Neural-network predictions (not simulated directly):

When AgPdF6 (P-1) is calculated with ML-DFT-HSE06, the optical permittivity ε_opt is 3.6. When Ca3Sc3Pt2Ag (No. 189) is calculated with ML-DFT-r2SCAN, the ωp is 2.4 eV.